* SiC(110) [F4̄3m] contacted by LaRh(010) [Cmcm]: ML-r²SCAN+rVV10 with HSE06 band edges (remark: this method failed a lab check) electron barrier height 0.69 eV
* P-6m2 MoP(10-10) on Fm-3m RbF(100): ML-r²SCAN+rVV10 with HSE06 band edges (remark: this method failed a lab check) electron barrier height 5.13 eV
* KNdS₂(101̄4) [R3̄m] contacted by NbC(100) [Fm3̄m]: ML-r²SCAN+rVV10 with HSE06 band edges (remark: this method failed a lab check; 4f levels left out) electron barrier height 0.83 eV
* Pm-3n Nb3Te(110) on R-3 BiI3(01-12): ML-r²SCAN+rVV10 with HSE06 band edges (remark: this method failed a lab check) electron barrier height 0.53 eV
* Sr₂TiO₄(001) [I4/mmm] contacted by WSi₂(101) [I4/mmm]: ML-r²SCAN+rVV10 with HSE06 band edges (remark: this method failed a lab check) electron barrier height 0.16 eV
* Pmmn Ag3Sn(100) on Ibam SiSe2(110): ML-r²SCAN+rVV10 with HSE06 band edges (remark: this method failed a lab check) electron barrier height 0.43 eV
* Pm-3m TbHg(110) on Ama2 Sr2GeSe4(100), fit 2: ML-r²SCAN+rVV10 with HSE06 band edges (remark: this method failed a lab check; 4f levels left out) electron barrier height 0.38 eV
* Fddd TiGe2(111) on Pnma CaSc2O4(001): ML-r²SCAN+rVV10 with HSE06 band edges (remark: this method failed a lab check) electron barrier height 1.74 eV
* P63/mmc Nb2GaC(0001) on Pnma YCuS2(101): ML-r²SCAN+rVV10 with HSE06 band edges (remark: this method failed a lab check) electron barrier height 0.76 eV
* InSiTe₃(0001) [P3̄1m] contacted by ZrTe₃(001) [P2₁/m]: ML-r²SCAN+rVV10 with HSE06 band edges (remark: this method failed a lab check) electron barrier height 0.41 eV
* KTaO₃(110) [Pm3̄m] contacted by TiW(100) [Fd3̄m] [bcc (100)]: ML-r²SCAN+rVV10 with HSE06 band edges (remark: this method failed a lab check) electron barrier height -0.15 eV
* IrAs₃(100) [Im3̄] contacted by Ni₃Si(100) [Pm3̄m]: ML-r²SCAN+rVV10 with HSE06 band edges (remark: this method failed a lab check) electron barrier height 1.03 eV